Wherever a method is named below, the value is a machine-learned estimate of what it would give, not a calculation or measurement. Some random noise has been added.

The entry for an interstitial Ru atom where TiNi2Ga meets SiGe(001) (remark: an idealized interface) records the estimated r2SCAN interfacial dopant segregation energy as about -1.5 eV.
The estimated HSE06 data give the neutral complex binding energy for ZnSe with interstitial Ag sitting right next to Pt occupying one Zn site as 1.1 eV.
Our estimated r2SCAN estimate of the separation energy per unit area (after relaxation, impurity kept on the side that minimizes the energy) for an interface holding C at 1.14 monolayer coverage between Mg(0001) and rock salt-type ZrC(001) (remark: not checked against measurements) is 1.1 J/m².
The table lists the estimated r2SCAN interface segregation energy (referenced to the dopant inside the semiconductor, negative if the best interface site attracts it) for one Fe atom in an interstitial position at the boundary between Si(111) and a film of CoSi2 (fluorite type) (remark: an idealized interface) as -2.86 eV.
For the defect-pair binding energy of Ti substituting for In and substitutional Mg on the Zn site on neighbouring sites in crystalline InGaZnO4, with Ga and Zn ordered in rows (remark: all defects neutral), estimated HSE06 yields 0.6 eV.
